According to ML-r²SCAN, the Ba₄Sb₂O (112) surface [No. 122] has a surface energy γ of 0.51 J/m2.
At the ML-r²SCAN level, wurtz-stannite AgCd₂GaS₄ shows an isotope-pure κ_ph at T = 300 K, averaged over directions (BTE, r2SCAN) of 1.94 W/m·K.